Learned estimates of DFT results for possibly hypothetical materials (not first-principles results).

## LiZrPdAl (F-43m, no. 216)
ML-r2SCAN meta-GGA results
vibrational free energy (100 K): 41 meV/atom

## Lu3NiC4 (Immm, no. 71)
ML-r2SCAN meta-GGA results
vibrational free energy (100 K): 65 meV/atom

## LaTiSbO6 (P312, no. 149)
ML-r2SCAN+U results
vibrational free energy (100 K): 66 meV/atom

## Ca3GaN (Pm-3m, no. 221)
ML-r2SCAN meta-GGA results
vibrational free energy (100 K): 31 meV/atom

## Ba2CuFeO5 (Ima2, no. 46)
ML-r2SCAN meta-GGA results
vibrational free energy (100 K): 48 meV/atom

## LaZrCu6Ir8O24 (P1, no. 1)
ML-r2SCAN meta-GGA results
vibrational free energy (100 K): 65 meV/atom

## aluminium niobate (P21/c, no. 14)
ML-r2SCAN meta-GGA results
vibrational free energy (100 K): 76 meV/atom

## Fr3Fe2Br9 (P63/mmc)
ML-r2SCAN+U+rVV10 results
vibrational free energy (100 K): 7 meV/atom